Machine-learning estimates, not calculations

Calculations on the SrTl (111) [Pm-3m]/NiCl2 (0001) [R-3m] interface with ML-estimated r2SCAN+rVV10 (remark: this method failed a lab check: work of separation) yield a W_sep of 0.5 J/m².
Calculations on the NbN (10-12) [P-6m2]/NbB2 (10-11) [P6/mmm] interface with ML-estimated r2SCAN+rVV10 yield a W_sep of 3.6 J/m².
Calculations on the Na (100) [Im-3m]/ScGe (010) [Cmcm] interface with ML-estimated r2SCAN+rVV10 yield a W_sep of 0.6 J/m².
With ML-estimated r2SCAN+rVV10, we obtain for the Nb3B4 (001) [Immm]/Cu3TaS4 (110) [P-43m] interface (remark: this method failed a lab check: work of separation) a W_sep of 1.8 J/m².
With ML-estimated r2SCAN+rVV10, we obtain for Pm-3m NdCd(100) on Immm Na2PtO2(011) (remark: this method failed a lab check: work of separation) a W_sep of 1.2 J/m².
Calculations on Pt3Sn(111) on Mo2N(001) (anti-anatase structure) with ML-estimated r2SCAN+rVV10 (remark: this method has passed no lab check, and failed one on pairs that react) yield a W_sep of 3.2 J/m².
Calculations on the zinc blende-type BN (110)/Sr (111) interface with ML-estimated r2SCAN+rVV10 (remark: this method failed its lab check) yield a W_sep of 1.4 J/m².
Calculations on Fd-3m SrPd2(111) on P-3m1 Hf2N2S(0001) with ML-estimated r2SCAN+rVV10 (remark: this method failed a lab check: work of separation) yield a W_sep of 1.6 J/m².
Calculations on the TiGa3 (101) [I4/mmm]/Rb2TeCl6 (111) [Fm-3m] interface with ML-estimated r2SCAN+rVV10 (remark: this method failed a lab check: work of separation) yield a W_sep of 1.1 J/m².
Calculations on the WC (10-10) [P-6m2]/Nb5Se4 (110) [I4/m] interface with ML-estimated r2SCAN+rVV10 yield a W_sep of 2.1 J/m².
Calculations on Pmmn Cu3Sn(100) on Fm-3m Rh(100) with ML-estimated r2SCAN+rVV10 yield a W_sep of 3.8 J/m².
With ML-estimated r2SCAN+rVV10, we obtain for Fm-3m PtIn2(111) on I4/mmm WSi2(110) a W_sep of 2 J/m².
With ML-estimated r2SCAN+rVV10, we obtain for the Li (100) [Im-3m]/Nd2O3 (01-11) [P-3m1] interface (remark: this method failed a lab check: work of separation) a W_sep of 1.1 J/m².
Calculations on the CuInTe2 (110) [I-42d]/ScNiBi (110) [F-43m] interface with ML-estimated r2SCAN+rVV10 yield a W_sep of 1.7 J/m².
Calculations on Fm-3m TiN(100) on Pm-3m CsAu(100) with ML-estimated r2SCAN+rVV10 (remark: this method failed a lab check: work of separation) yield a W_sep of 0.7 J/m².
With ML-estimated r2SCAN+rVV10, we obtain for Pm-3m TiRe(100) on Fd-3m YRh2(111) a W_sep of 4.1 J/m².